Within ML-r2SCAN+rVV10, non-crystalline Ta$_{0.44}$Ti$_{0.38}$Mg$_{0.18}$O$_{2.04}$ (remark: a learned potential made the glass) is found to have a modulus of elasticity of 106 GPa.

non-crystalline hafnium silicon oxynitride (Si/(Hf+Si) = 0.43, N/(N+O) = 0.77) was studied in ML-r2SCAN+rVV10 (remark: a learned potential made the glass), where its modulus of elasticity equals 176 GPa.